Approximate values: calculated results with some random noise added.

Question: For the orthorhombic ZnCl2(110)/tetragonal YVO4(110) heterojunction, what is the VBM of ZnCl2 relative to YVO4 in approximate r2SCAN+rVV10 with HSE06 band edges? Answer: 0.82 eV.
Here the n-type Schottky barrier height for tetragonal TiAl3(112) on monoclinic Ta2O5(100) (remark: this method failed a lab check: a barrier's change between two metals on one substrate) is given by approximate r2SCAN+rVV10 with HSE06 band edges as 0.35 eV.
Checked the approximate DFT (r2SCAN) change in band lineup (In0.25Ga0.75N minus GaN) for an interstitial chlorine atom at the interface of In0.25Ga0.75N grown on (0001)-oriented GaN (2.85×10¹⁴ per cm²) and got 0.97 eV.
The approximate DFT (r2SCAN) number for the change in band lineup (AlN minus GaN) of H as an interstitial at the interface of AlN on GaN(0001) (2.85×10¹⁴ per cm²) is about -0.1 eV.
System: PbTiO3/Sr0.5Pb0.5TiO3 on SrTiO3(001); functional: approximate dielectric-dependent hybrid+SOC; VBM of PbTiO3 relative to Sr0.5Pb0.5TiO3: about -0.05 eV.
Approximate DFT (r2SCAN) diffusion activation energy Q for migration of the Cu_{Ni}–V_{Ni} pair in fcc nickel: 2.60 eV.
Estimated E_bind (positive if bound) for neutral defects for a complex of Be incorporated on the Al sublattice and Zn incorporated on the Al sublattice in wurtzite aluminum nitride (approximate hybrid DFT (HSE06)): about 0.3 eV.
